Im-3m Nb(110) on I-42d AgInSe2(101) was studied in ML-r2SCAN+rVV10 with HSE06 band edges (remark: this method failed a lab check), where its Schottky barrier to the conduction band equals -0.10 eV. Pd (111)/SrTa2O6 (001) was studied in ML-r2SCAN+rVV10 with HSE06 band edges (remark: this method failed a lab check), where its Schottky barrier to the conduction band equals 1.44 eV. Within ML-r2SCAN+rVV10 with HSE06 band edges, Pd3Sn (110)/Cu2MgSiS4 (010) (remark: this method failed a lab check) is found to have a Schottky barrier to the conduction band of 1.82 eV. Within ML-r2SCAN+rVV10 with HSE06 band edges, C2/m Nb2Se(100) on F-43m ZnS(110) (remark: this method failed a lab check) is found to have a Schottky barrier to the conduction band of 1.21 eV. Ag (110)/SrTa2O6 (100) was studied in ML-r2SCAN+rVV10 with HSE06 band edges (remark: this method failed a lab check), where its Schottky barrier to the conduction band equals 0.36 eV. Cu (110)/Dy2O3 (110) was studied in ML-r2SCAN+rVV10 with HSE06 band edges (remark: this method failed a lab check; 4f levels left out), where its Schottky barrier to the conduction band equals 1.82 eV. LiPd (10-11)/orthorhombic CaSnO3 (010) was studied in ML-r2SCAN+rVV10 with HSE06 band edges (remark: this method failed a lab check), where its Schottky barrier to the conduction band equals 0.60 eV. NdSe (100)/Nd2O2Se (01-11) was studied in ML-r2SCAN+rVV10 with HSE06 band edges (remark: this method failed a lab check; 4f levels left out), where its Schottky barrier to the conduction band equals 0.47 eV. Within ML-r2SCAN+rVV10 with HSE06 band edges, Sb (0001)/HfSiO4 (100) (remark: this method failed a lab check) is found to have a Schottky barrier to the conduction band of 2.63 eV. Os (10-10)/BaAl2Te4 (100) was studied in ML-r2SCAN+rVV10 with HSE06 band edges (remark: this method failed a lab check), where its Schottky barrier to the conduction band equals 0.79 eV. tetragonal MoO2 (001)/TiO2 (101) (I4_1/amd) was studied in ML-r2SCAN+rVV10 with HSE06 band edges (remark: this method failed a lab check), where its Schottky barrier to the conduction band equals 0.30 eV. hexagonal La (0001)/SrTiN2 (001) was studied in ML-r2SCAN+rVV10 with HSE06 band edges (remark: this method failed a lab check), where its Schottky barrier to the conduction band equals 0.03 eV. Within ML-r2SCAN+rVV10 with HSE06 band edges, LaMg (110)/CdCl2 (0001) (remark: this method failed a lab check) is found to have a Schottky barrier to the conduction band of 0.35 eV. P63/mmc Hf(10-11) on P63mc AlN(10-10) was studied in ML-r2SCAN+rVV10 with HSE06 band edges (remark: this method failed a lab check), where its Schottky barrier to the conduction band equals 2.39 eV. Within ML-r2SCAN+rVV10 with HSE06 band edges, R-3m PdCoO2(01-12) on C2/c Ba2ZnO3(001) (remark: this method failed a lab check) is found to have a Schottky barrier to the conduction band of 2.39 eV. Within ML-r2SCAN+rVV10 with HSE06 band edges, CuAl (001)/Cu2CdGeTe4 (110) (remark: this method failed a lab check) is found to have a Schottky barrier to the conduction band of 0.22 eV. P63/mmc Ti2AlC(0001) on P63/mmc MoS2(0001), fit 2 was studied in ML-r2SCAN+rVV10 with HSE06 band edges (remark: this method failed a lab check), where its Schottky barrier to the conduction band equals 0.65 eV. Pt (100)/CuGaTe2 (110) was studied in ML-r2SCAN+rVV10 with HSE06 band edges (remark: this method failed a lab check), where its Schottky barrier to the conduction band equals 0.65 eV. Within ML-r2SCAN+rVV10 with HSE06 band edges, Zr5Si3 (10-10)/Ho2O3 (110) (remark: this method failed a lab check; 4f levels left out) is found to have a Schottky barrier to the conduction band of 0.96 eV. Within ML-r2SCAN+rVV10 with HSE06 band edges, RuAl (111)/Si2N2O (010) (remark: this method failed a lab check) is found to have a Schottky barrier to the conduction band of 4.13 eV. TaO2 (100)/AlTaO4 (001) was studied in ML-r2SCAN+rVV10 with HSE06 band edges (remark: this method failed a lab check), where its Schottky barrier to the conduction band equals 0.68 eV. Fm-3m Co2FeAl(100) on Fd-3m Si(100) was studied in ML-r2SCAN+rVV10 with HSE06 band edges (remark: this method failed a lab check), where its Schottky barrier to the conduction band equals 0.57 eV. Within ML-r2SCAN+rVV10 with HSE06 band edges, YbIn (100)/Cu3NbSe4 (100) (remark: this method failed a lab check) is found to have a Schottky barrier to the conduction band of 0.59 eV. Within ML-r2SCAN+rVV10 with HSE06 band edges, R-3m As(0001) on Pm-3m SrTiO3(110) (remark: this method failed a lab check) is found to have a Schottky barrier to the conduction band of 0.50 eV.